* LaMg2Pd2Sn2 [R-3m, No. 166]: ML-r2SCAN plasma frequency 4.35 eV